Properties predicted by machine learning for possibly hypothetical materials (not calculations)

With ML-r²SCAN with HSE06 band edges, we obtain for 6H-SiC(0001) contacted by Rh2Si (remark: this method failed a lab check) an electron barrier of 1.2 eV.
With ML-r2SCAN, we obtain for pyrochlore Sm2Pt2O7 (temperature: 300) a mean lattice thermal conductivity with one isotope of each element at 300 K by the Boltzmann equation in r2SCAN of 16 W/(m K).
Calculations on Tl2Ca(SeO3)2 (#44) with ML-r²SCAN+rVV10 yield an electron effective mass of 0.7 electron masses.
Calculations on Au3In on CdSe(0001) with ML-r²SCAN with HSE06 band edges (remark: this method failed a lab check) yield an electron barrier of 0.1 eV.
Calculations on Ag0.5Na0.5TaO3/Ag0.5K0.5SbO3 on a (001) Sr0.5Pb0.5TiO3 substrate with an ML model of a dielectric-dependent hybrid + spin-orbit coupling (remark: this method failed a lab check) yield an electron barrier from the first layer into the second of -2.4 eV.
Calculations on Cd hopping between interstitial positions in CdS (cadmium(II) sulfide) (#186) (ion charge: 2, path: the easiest) with ML-r²SCAN on a learned potential's paths yield a migration barrier of 0.5 eV.
Calculations on SrGa2SnO6 (R-3) with ML-r2SCAN (remark: without LO-TO splitting) yield a highest zone-center phonon of 654 cm⁻¹.
Calculations on AlSb/AlAs0.5Sb0.5 on InAs0.625P0.375(001) with ML-HSE06 + spin-orbit coupling (remark: this method failed a lab check) yield an electron barrier from the first layer into the second of -0.2 eV.
Calculations on Ba2CaS3 (#71) with ML-r²SCAN+rVV10 yield a predicted band gap of 2.4 eV.
With ML-r2SCAN, we obtain for RhRu on amorphous HfSiO4 (remark: a learned potential made the glass) a unrelaxed work of separation of 1.0 J/m².
Calculations on a cuprite Cu2O(110)/pyrite-type CuS2(100) junction with ML-r²SCAN+rVV10 (remark: this method failed a lab check) yield a work of separation of 1.2 J/m².
With ML-r2SCAN, we obtain for Cs2Ru(NO)(C2O4)Br3 (#2) a shear modulus of 5 GPa.
With ML-r2SCAN, we obtain for the (210) PtSi2 surface (#123) a work function of 4.8 eV.
With ML-r²SCAN with HSE06 band edges, we obtain for antisite C on the Au sublattice in ZnAu2(CN)4 (zinc dicyanoaurate(I)) (#15) (remark: further charges may be stable) a transition level above valence band (+1/0) of 1.5 eV.
Calculations on C9H13Br2NAu2 (#4) with ML-r²SCAN+rVV10 yield a hole mass of 4 m_e.
With ML-r²SCAN with HSE06's shift, we obtain for Si0.05Te0.42Se0.53 glass (remark: a learned potential made the glass; this method failed a lab check) a predicted Tauc gap of 0.8 eV.
Calculations on CaHf0.5Zr0.5O3/BaGe0.75Ti0.25O3 on a (001) GdScO3 substrate with an ML model of a dielectric-dependent hybrid + spin-orbit coupling (remark: this method failed a lab check) yield an electron barrier from the first layer into the second of -2.7 eV.
With ML-r2SCAN, we obtain for LiNi4Ge2 (P42/mnm) a bulk modulus of 148 GPa.
With ML-r2SCAN, we obtain for Cs3RbRe2N6 (#12) an electronic permittivity by r2SCAN of 4.2.
Calculations on AlAs(110) contacted by Ir2P with ML-r²SCAN with HSE06 band edges (remark: this method failed a lab check) yield an electron barrier of 0.8 eV.
Calculations on amorphous SiO2/HfO2 with a mixed-oxide dipole layer (75% Zr, 25% P) with ML-r2SCAN (remark: a learned potential made the glass; this method failed a lab check; the HfO2 is largely crystalline) yield a threshold shift of -0.18 V.
Calculations on the (010) MnCo6Al5 surface (#65) with an ML model of the study of adsorption in HSE06 (starting from r²SCAN's structures) yield an adsorption energy of CO by HSE06 of -2.1 eV.
With an ML model of a dielectric-dependent hybrid + spin-orbit coupling, we obtain for BaSnO3/SrZrO3 on a (001) SrSnO3 substrate (remark: this method failed a lab check) an electron barrier from the first layer into the second of 2.6 eV.
Calculations on the (01-12) surface of Sc4Nb3WN8 (R-3m) with ML-RPBE yield an adsorption energy of H by RPBE of -0.5 eV.
Calculations on Zr2TiCd2Ga4O14 (P-1) with ML-r²SCAN, quasi-harmonic to first order yield a mean linear thermal expansion at 300 K by r2SCAN of 6 10⁻⁶/K.
With ML-r²SCAN+rVV10, we obtain for PtTe2 monolayer on a VS2 electrode a unrelaxed work of separation of 0.3 J/m².
Calculations on amorphous SiO2/HfO2 with a mixed-oxide dipole layer (75% Lu, 25% Eu) with ML-r2SCAN (remark: a learned potential made the glass; this method failed a lab check; the HfO2 is largely crystalline) yield a threshold shift of -0.30 V.
Calculations on Sr migration by the vacancy mechanism in SrNbVO6 (P212121) (charge: 2, path: the easiest) with ML-HSE06 on a learned potential's paths yield a migration barrier of 1.8 eV.
With ML-r²SCAN+rVV10, we obtain for the interface between Na(110) and MgF2(110) (remark: this method failed a lab check) a work of separation of 0.5 J/m².
Calculations on amorphous S36Mg34Y22La8 oxynitride with 31% N with an ML model of a learned potential yield a density of 4.1 g/cm³.
With ML-r²SCAN+rVV10, we obtain for amorphous Ta68Nb25Bi7 oxide (remark: a learned potential made the glass) a Young's modulus of 81 GPa.
With ML-HSE06 on a learned potential's paths, we obtain for Cl migration by the interstitial mechanism in CsLiPtCl4 (C2/c) (charge: -1, path: the easiest) a migration barrier of 0.6 eV.